Surrogate-model predictions

P42/mnm TaO2(100) deposited on P63mc GaN(11-20); ML-estimated r²SCAN+rVV10 (remark: this method failed a lab check: work of separation); ideal work of separation: 1.23 J m-2
P4/mmm Sr2Nb5O9(001) deposited on R32 Ni3S2(10-11); ML-estimated r²SCAN+rVV10; ideal work of separation: 1.63 J m-2
Fm-3m YP(100) deposited on P-4m2 Ga2AsP(001) [zincblende (100)]; ML-estimated r²SCAN+rVV10 (remark: this method failed a lab check: work of separation); ideal work of separation: 1.27 J m-2
P4/mbm V3B2(110) deposited on F-43m LiAlSi(110); ML-estimated r²SCAN+rVV10 (remark: this method failed a lab check: work of separation); ideal work of separation: 3.43 J m-2
C2/m TiO(201) on Fm-3m Au(110); ML-estimated r²SCAN+rVV10; ideal work of separation: 2.76 J m-2
Pm-3n Nb3Ge(100) deposited on Fm-3m Th(110); ML-estimated r²SCAN+rVV10; ideal work of separation: 3.34 J m-2
Fd-3m MgCu2(100) deposited on R-3m Pt3Te4(0001); ML-estimated r²SCAN+rVV10; ideal work of separation: 1.31 J m-2
P63/mmc Cd(0001) deposited on Fm-3m PtIn2(110); ML-estimated r²SCAN+rVV10; ideal work of separation: 1.34 J m-2
P63/mmc PtSb(10-11) deposited on P63mc CdS(10-10); ML-estimated r²SCAN+rVV10 (remark: this method failed a lab check: work of separation); ideal work of separation: 1.16 J m-2
Pmmn RuB2(001) deposited on P21/m HfTe3(001); ML-estimated r²SCAN+rVV10; ideal work of separation: 1.53 J m-2
P63/mmc MoS2(0001) deposited on P-43m Cu3TaSe4(110); ML-estimated r²SCAN+rVV10; ideal work of separation: 0.37 J m-2
Fm-3m Ba2MgWO6(110) deposited on F-43m InP(110); ML-estimated r²SCAN+rVV10; ideal work of separation: 0.72 J m-2